| Compound | Symmetry | System | Method | Remark | Result |
|---|---|---|---|---|---|
| W(110)/TeO2(101) interface | - | - | ML-r2SCAN+rVV10 with HSE06 band edges | - | electron barrier 1.9 eV |
| BaCs2O8W2 | R-3m, no. 166 | - | ML-r2SCAN meta-GGA | - | hole mass 7 m_e |
| LuMnIn | P-62m | - | ML-r2SCAN meta-GGA | - | shear modulus 44 GPa |
| FeAs/AlSb(001) contact | - | - | ML-r2SCAN meta-GGA | - | interface energy 1.1 J/m² |
| Fe3Al4N5 | C222 | Fe and Al on each other's sites, charge: 0 | ML-r2SCAN meta-GGA | - | energy to exchange two nearby atoms 0.8 eV |
| V5Te | C2/m | - | ML-r2SCAN meta-GGA | - | shear modulus 62 GPa |
| C13PdRuSc2V15 (101) | P4/mmm, no. 123 | - | ML-r2SCAN meta-GGA | - | work function 4.0 eV |
| PbHfO3/BaZrO3 on PbZr0.25Hf0.75O3(001) | - | - | an ML model of a dielectric-dependent hybrid with spin–orbit coupling | this method failed a lab check | electron barrier from the first layer into the second 0.8 eV |
| AuCuGaK | F-43m, no. 216 | - | ML-r2SCAN meta-GGA | - | plasma frequency 6.3 eV |
| Fe4Ru4I3Br21 | C2/m | - | ML-r2SCAN+U+rVV10 and HSE06 | - | static permittivity 7 |
| BiFeO6Sr2 | P21/c, no. 14 | T/K = 300 | ML-r2SCAN meta-GGA | - | isotopically pure lattice thermal conductivity 3.0 W/(m K) |
| GaInS8Sc2Zn2 | Imma, no. 74 | - | ML-r2SCAN+rVV10 | - | shear modulus 35 GPa |
| amorphous Si42Al28Sc20Sr10 oxide | - | - | ML-r2SCAN meta-GGA | a learned potential made the glass | formation energy -3.2 eV/atom |
| a-Ge–Sb–Se (4 at.% Ge, 28 at.% Sb and 68 at.% Se) | - | - | ML-r2SCAN with HSE06's shift | a learned potential made the glass; this method failed a lab check | predicted Tauc gap 1.3 eV |
| amorphous Sc39Ta21Zr20Si20 oxide | - | - | ML-r2SCAN+rVV10 | a learned potential made the glass | Young's modulus 110 GPa |
| Sr2TiGeO6 | P4/mmm | - | ML-r2SCAN+rVV10 | - | mean electron mass 0.6 electron masses |
| amorphous Sb90La10 oxynitride with 19% N | - | - | ML-r2SCAN meta-GGA | a learned potential made the glass | formation energy -1.6 eV/atom |
| V3B2(100)/Y3Al5O12(100) Schottky contact, lattice match 2 | - | - | ML-r2SCAN+rVV10 with HSE06 band edges | this method failed a lab check | electron barrier 1.4 eV |
| Li3Ta4MnAg12 | Imm2 | - | ML-r2SCAN meta-GGA | - | predicted band gap 0.0 eV |
| 1L-MoSSe (Se side down) in contact with In(101) | - | - | ML-r2SCAN+rVV10 with HSE06 band edges | this method failed a lab check | electron barrier 0.5 eV |
| Be3GeS3Te2 | Ibam, no. 72 | - | ML-r2SCAN+rVV10 | without LO-TO splitting | top optical phonon 637 cm⁻¹ |
| IrS2 | Pnma, no. 62 | fluorine dopant on a sulfur site, under the most favorable growth conditions for the defect | ML-r2SCAN with HSE06 band edges | further charges may be stable | formation energy with Fermi level in mid gap 0.6 eV |
| a-Sb–Te–Se (8 at.% Sb, 61 at.% Te and 31 at.% Se) | - | - | ML-r2SCAN+rVV10 | a learned potential made the glass | Young's modulus 18 GPa |
| NaTaO3/SrSnO3 interface, (001) orientation, at the in-plane lattice constant of SrTiO3 | - | - | an ML model of a dielectric-dependent hybrid with spin–orbit coupling | this method failed a lab check | hole barrier from the first layer into the second 0.3 eV |